# A fitted model's guesses

crystal	theory	remark	formation energy per atom (E_form) [eV atom⁻¹]
66.4Ta2O5-27.6BaO-6B2O3 glass (mol%)	ML-r²SCAN+rVV10	a learned potential made the glass	-3.07
C51Pb32H17 glass (2.317 g/cm3)	ML-r²SCAN+rVV10	a learned potential made the glass	0.17
amorphous Sr52Ba25Zr23 oxynitride with 14% N	ML-r²SCAN+rVV10	a learned potential made the glass	-2.88
In38Te62 glass	ML-r²SCAN+rVV10	a learned potential made the glass	-0.29
glassy Bi65Ti35	ML-r2SCAN	a learned potential made the glass	0.02
amorphous Al65Ga21Nb14 oxide	ML-r²SCAN+rVV10	a learned potential made the glass	-2.91
Zr0.61Al0.23Ca0.16O0.992N0.489 glass	ML-r²SCAN+rVV10	a learned potential made the glass	-2.82
69.1ZnO-24.5ZrO2-6.4In2O3 glass (mol%)	ML-r²SCAN+rVV10	a learned potential made the glass	-2.18